Machine-learning estimates, not calculations

[ML-r2SCAN+rVV10] cubic CoGa (111)/C49 ZrSi2 (001) interface: ideal work of separation (W_sep) = 4.14 J/m^2